These calculated values have been blurred a little, so none is exact.

Using approximate r²SCAN+rVV10 with HSE06 band edges, we find that the conduction band offset (top layer relative to the bottom layer) for MoSi2N4 on Bi2Te2Se is 1.6 eV.
At the approximate r²SCAN+rVV10 with HSE06 band edges level, the conduction band offset (top layer relative to the bottom layer) for monolayer WSeTe stacked on monolayer BiTeI (remark: unreliable, as it has next to no gap) is about 2.23 eV.
The approximate r²SCAN+rVV10 with HSE06 band edges value of the conduction band offset (top layer relative to the bottom layer) for PtO2 on GeBi2Te4 is about 0.30 eV.
Using approximate r²SCAN+rVV10 with HSE06 band edges, we find that the conduction band offset (top layer relative to the bottom layer) for monolayer BiITe stacked on monolayer WSi₂N₄ is about -1.80 eV.
Note on monolayer CaI₂ stacked on monolayer BiBrTe: conduction band offset (top layer relative to the bottom layer) with approximate r²SCAN+rVV10 with HSE06 band edges is about 1.95 eV.
Turning to monolayer Cu₂WS₄ stacked on monolayer InSe, the approximate r²SCAN+rVV10 with HSE06 band edges conduction band offset (top layer relative to the bottom layer) amounts to about 0.66 eV.
Approximate r²SCAN+rVV10 with HSE06 band edges conduction band offset (top layer relative to the bottom layer) for monolayer WTeS stacked on monolayer HgI₂: about -0.41 eV.
Q: What is the approximate r²SCAN+rVV10 with HSE06 band edges conduction band offset (top layer relative to the bottom layer) for GaSe on Sb2Te3? A: 0.8 eV.
The entry for ZrS2 on ZrSSe records the approximate r²SCAN+rVV10 with HSE06 band edges conduction band offset (top layer relative to the bottom layer) as -0.2 eV.
The entry for ScOBr on WSi2N4 records the approximate r²SCAN+rVV10 with HSE06 band edges conduction band offset (top layer relative to the bottom layer) as -0.7 eV.
The conduction band offset (top layer relative to the bottom layer) for ZrSe2 on PtSeTe (remark: unreliable, as it has next to no gap), according to approximate r²SCAN+rVV10 with HSE06 band edges, is -1.01 eV.
For monolayer PtSe₂ stacked on monolayer In2Se3-tet, the conduction band offset (top layer relative to the bottom layer) at the approximate r²SCAN+rVV10 with HSE06 band edges level of theory is about -0.02 eV.
Approximate r²SCAN+rVV10 with HSE06 band edges | phosphorene on CdPSe3 | conduction band offset (top layer relative to the bottom layer) | -0.3 eV
